compound  symmetry  method  result
CsMo$_6$CBr$_{14}$  Cmce  ML-r²SCAN+rVV10 shifted to the HSE06 gap  refractive index n (λ = 589 nm) 2.49
CaZr$_2$Ag  Cmcm  ML-DFT (r2SCAN)  volume per atom 25.2 Å³ per atom
rocksaline MgWN$_2$  -  ML-DFT (r2SCAN)  vibrational free energy F$_{vib}$ at T = 1000 K -141 meV atom⁻¹
La2GaRh4Bi3  P-4m2  ML-DFT (r2SCAN)  density 10.3 g/cc
Hf2ZrSi2  P4/mbm  ML-DFT (r2SCAN)  volume-normalized absorption cross section of a small nanosphere in water (400–700 nm) 14.1 μm²/μm³
H4CrO5  I4  ML-DFT (r2SCAN)  electron mass m* in the basal (ab) plane 7.7 m_0
In$_5$Cl$_9$  R-3c  ML-r²SCAN + spin-orbit coupling  r2SCAN band gap with spin-orbit coupling 3.23 eV
Ba2Ag2TeSeF2  R-3  ML-r²SCAN + spin-orbit coupling  valence-band spin-splitting strength α$_v$ 0.0000 eV Å